Estimates, from a fitted model

ML-estimated heat conductivity [W/(cm K)]
Nb₃Se₄Cl: 0.023
YRbSe₂: 0.024
Nb0.92V0.08N0.994: 0.32
Nb₂.₇Ta₀.₃Zn₁.₀₀₅S₆ [P6₃22, #182]: 0.023
InEuO3: 0.067
W₂Yb₂O₇: 0.042
BiGd₃O₆ [Cmc2₁, #36]: 0.014
MnYSb: 0.029
Li₂CaCd₈SiSn₄: 0.10
Ni4HfAs2: 0.069
LiAsN₂: 0.23
TlCsSb₄S₇: 0.0061
BaGa2ZrO6: 0.026
CsLi3O2: 0.023
Cd₀.₅₅Sr₀.₄₅F₂: 0.019
BaAg2SnO4: 0.016
Y₁.₈Bi₀.₂O₃: 0.033
ZnSnP1.02As0.98: 0.039
ordered Mg₀.₇₅Zn₀.₂₅SiN₂: 0.10
FeScSb: 0.066
AlLiS₂: 0.10
BiSbS₃: 0.0079
CuCr₁.₆₄Sn₀.₃₆S₄: 0.018
BaCS₃ [Imma, #74]: 0.011